Estimates for ideal, clean interfaces

film of YbSi₂(101̄1) on BeTe(110) by ML-estimated r2SCAN+rVV10 (remark: this method failed a lab check: work of separation) -> work of separation 1 J/m²
Pnma Ru2Si(010) on Fm-3m BaF2(110) by ML-estimated r2SCAN+rVV10 (remark: this method failed a lab check: work of separation) -> work of separation 0.6 J/m²
film of MoP(101̄1) on CuInSe₂(103) by ML-estimated r2SCAN+rVV10 (remark: this method failed a lab check: work of separation) -> work of separation 1.69 J/m²
film of TiB(001) on NaBr(100) by ML-estimated r2SCAN+rVV10 (remark: this method failed a lab check: work of separation) -> work of separation 0.82 J/m²
film of Xe(110) on KBr(100) by ML-estimated r2SCAN+rVV10 -> work of separation 0.11 J/m²
Pm-3m TmIn3(100) on Pnma BaSi2O5(100) by ML-estimated r2SCAN+rVV10 (remark: this method failed a lab check: work of separation) -> work of separation 0.71 J/m²
film of PaAs₂(001) on BaSiO₃(001) by ML-estimated r2SCAN+rVV10 (remark: this method failed a lab check: work of separation) -> work of separation 0.6 J/m²
film of TaIr₃(100) on NiSb(0001) by ML-estimated r2SCAN+rVV10 -> work of separation 4.51 J/m²
P-3m1 SnS2(0001) on P-3m1 MgBe2N2(0001) by ML-estimated r2SCAN+rVV10 -> work of separation 0.38 J/m²
film of TiB(001) on Ba₂ZnAs₂(010) by ML-estimated r2SCAN+rVV10 (remark: this method failed a lab check: work of separation) -> work of separation 1.65 J/m²
Pm-3m YbHg(110) on Fm-3m Ag(111) by ML-estimated r2SCAN+rVV10 -> work of separation 2.05 J/m²
film of tetragonal YSi₂(101) on MnPt(110) by ML-estimated r2SCAN+rVV10 -> work of separation 3.08 J/m²
film of HoTe(100) on TlSe(211) by ML-estimated r2SCAN+rVV10 (remark: this method failed a lab check: work of separation) -> work of separation 0.97 J/m²
film of ScRh₃(110) on NbIr(100) by ML-estimated r2SCAN+rVV10 -> work of separation 6.4 J/m²
film of YCu₅(0001) on FeNi(001) by ML-estimated r2SCAN+rVV10 -> work of separation 3.26 J/m²
Pm-3m ScPt3(100) on F-43m BN(100) by ML-estimated r2SCAN+rVV10 (remark: this method failed a lab check: work of separation) -> work of separation 2.89 J/m²
MoC(101̄0)–Pt₃Sn(111) interface by ML-estimated r2SCAN+rVV10 (remark: this method has passed no lab check, and failed one on pairs that react) -> work of separation 3.19 J/m²
Im-3m Li(100) on Cmcm Al2TiO5(010) by ML-estimated r2SCAN+rVV10 (remark: this method failed a lab check: work of separation) -> work of separation 1.54 J/m²
film of LaN(100) on Sb₂Te₂Se(0001) by ML-estimated r2SCAN+rVV10 -> work of separation 0.59 J/m²
film of Ta(111) on ThNi₂(0001) by ML-estimated r2SCAN+rVV10 -> work of separation 4.54 J/m²
film of Cu₃Au(111) on RhSi(110) by ML-estimated r2SCAN+rVV10 -> work of separation 2.77 J/m²
film of bcc W(100) on Y₂C(0001) by ML-estimated r2SCAN+rVV10 -> work of separation 2.91 J/m²
film of NdTe(100) on BAsO₄(100) by ML-estimated r2SCAN+rVV10 (remark: this method failed a lab check: work of separation) -> work of separation 1.48 J/m²
Fm-3m Cs2PbCl6(111) on P-62m CaAgP(10-10) by ML-estimated r2SCAN+rVV10 -> work of separation 1.63 J/m²
film of KNdS₂(101̄4) on BeO(101̄0) by ML-estimated r2SCAN+rVV10 -> work of separation 0.78 J/m²
film of Ru(101̄0) on VP(101̄0) by ML-estimated r2SCAN+rVV10 -> work of separation 4.36 J/m²
I4/mmm TaNi2(001) on Cmce KO(010) by ML-estimated r2SCAN+rVV10 (remark: this method failed a lab check: work of separation) -> work of separation 0.82 J/m²
film of YSi(010) on Co₂MnSi(110) by ML-estimated r2SCAN+rVV10 -> work of separation 2.62 J/m²
film of Sr(0001) on Mg₂Sn(111) by ML-estimated r2SCAN+rVV10 (remark: this method failed a lab check: work of separation) -> work of separation 0.98 J/m²
SrMoO₃(110)–K(110) interface by ML-estimated r2SCAN+rVV10 (remark: this method has passed no lab check, and failed one on pairs that react) -> work of separation 0.64 J/m²
P-3m1 Ti2O(0001) on Pnna GeAsSe(001) by ML-estimated r2SCAN+rVV10 (remark: this method failed a lab check: work of separation) -> work of separation 2.45 J/m²
film of Ge₂Sb₂Te₅(0001) on GaSe(0001) (P6₃/mmc) by ML-estimated r2SCAN+rVV10 -> work of separation 0.21 J/m²